| Compound | Space group | Functional | Effective hole mass [m₀] |
|---|---|---|---|
| Na$_{4}$BaNi$_{3}$F$_{12}$ | Im-3, cubic | ML-r²SCAN | 19.5 |
| NaTlS2 | R-3m | ML-r2SCAN+rVV10 | 1.14 |
| AmTlO$_{3}$ | P6$_{3}$cm, hexagonal | ML-r²SCAN | 4.6 |
| CdPbS$_{3}$ | R-3, rhombohedral | ML-r²SCAN | 1.13 |
| CaV$_{2}$O$_{6}$ | R-3, rhombohedral | ML-r²SCAN | 4.5 |
| CuCrBO$_{6}$ | P4$_{2}$nm, tetragonal | ML-r2SCAN+U | 2.08 |
| CaCo$_{3}$(CO$_{3}$)$_{4}$ | P1, triclinic | ML-r²SCAN | 11.1 |
| HgCdPCl | Pmma, orthorhombic | ML-r2SCAN+rVV10 | 0.70 |
| Cs$_{2}$HfTa$_{3}$O$_{9}$F$_{3}$ | P2$_{1}$3, cubic | ML-r²SCAN | 7.3 |
| CsNa$_{2}$DyBr$_{6}$ | P3, trigonal | ML-r2SCAN+rVV10 | 8.9 |
| Cs$_{2}$Al$_{2}$Ag$_{2}$Ge$_{5}$Te$_{12}$ | I-4, tetragonal | ML-r2SCAN+rVV10 | 1.36 |
| Rb2Mn3CdSiTe7 | P-1 | ML-r2SCAN+rVV10 | 2.51 |
| La5O4(TeO3)2I3 | C2/m | ML-r²SCAN | 2.29 |
| Na$_{6}$MnCl$_{8}$ | Fm-3m, cubic | ML-r2SCAN+U | 6.1 |
| Na$_{3}$LaTi$_{2}$Nb$_{2}$O$_{12}$ | C2, monoclinic | ML-r²SCAN | 2.87 |
| HgAu2F8 | Pm-3n | ML-r²SCAN | 3.8 |
| Rb$_{2}$CaCe$_{2}$Te$_{6}$ | C2/m, monoclinic | ML-r2SCAN+rVV10 | 2.19 |
| C4H8I2CdO4Pb2 | P-1 | ML-r2SCAN+rVV10 | 2.20 |
| Ge2Si2O7 | P-3c1 | ML-r²SCAN | 1.75 |
| CaAl$_{2}$SiO$_{6}$ | C2/c, monoclinic | ML-r²SCAN | 3.6 |
| Ba(AsCl$_{6}$)$_{2}$ | P1, triclinic | ML-r2SCAN+rVV10 | 5.5 |
| LaVS$_{4}$ | I4$_{1}$/a, tetragonal | ML-r²SCAN | 1.12 |
| Ti$_{3}$Ru$_{3}$S$_{2}$I$_{6}$Br$_{8}$ | Ia-3, cubic | ML-r2SCAN+U+rVV10 | 7.6 |
| C$_{5}$H$_{11}$FN$_{4}$O | P2$_{1}$, monoclinic | ML-r2SCAN+rVV10 | 8.0 |